## Au<sub>2</sub>NiF<sub>8</sub> (C2/m)
ML-r2SCAN+rVV10 results
bulk modulus (K): 36 GPa

## Ta<sub>4</sub>Ti<sub>4</sub>ZnC<sub>2</sub>S<sub>7</sub> (R-3m)
ML-r2SCAN meta-GGA results
bulk modulus (K): 98 GPa

## MgNiScO<sub>4</sub> (C2/m)
ML-r2SCAN+U results
bulk modulus (K): 163 GPa

## Ca<sub>4</sub>P<sub>2</sub>S (I-42d)
ML-r2SCAN meta-GGA results
bulk modulus (K): 51 GPa

## Ba<sub>4</sub>Zn<sub>4</sub>In<sub>3</sub>CuPd<sub>8</sub> (I4/mmm)
ML-r2SCAN meta-GGA results
bulk modulus (K): 63 GPa

## Ba2Sr2In3Si2Ge3 (Pmmn)
ML-r2SCAN meta-GGA results
bulk modulus (K): 42 GPa

## LaYMn<sub>4</sub>Ga<sub>8</sub> (Immm)
ML-r2SCAN meta-GGA results
bulk modulus (K): 79 GPa

## SrMgCu<sub>2</sub>Ge<sub>2</sub> (Pm)
ML-r2SCAN meta-GGA results
bulk modulus (K): 68 GPa

## SrRaAlF<sub>7</sub> (Pmm2)
ML-r2SCAN meta-GGA results
bulk modulus (K): 61 GPa

## ordered ZrAsTe<sub>0.5</sub>Se<sub>0.5</sub> (Imm2)
ML-r2SCAN meta-GGA results
bulk modulus (K): 90 GPa

## TiMgCoAl (F-43m)
ML-r2SCAN meta-GGA results
bulk modulus (K): 118 GPa

## DyPd2Si2 (I4/mmm)
ML-r2SCAN meta-GGA results
bulk modulus (K): 144 GPa

## TlAlO<sub>3</sub> (P3m1)
ML-r2SCAN meta-GGA results
bulk modulus (K): 182 GPa

## Au2PtIn (P4/mmm)
ML-r2SCAN meta-GGA results
bulk modulus (K): 159 GPa

## Hf6AuGa (Pm-3)
ML-r2SCAN meta-GGA results
bulk modulus (K): 125 GPa

## Eu3AlCuRuRh (P4/mmm)
ML-r2SCAN meta-GGA results
bulk modulus (K): 55 GPa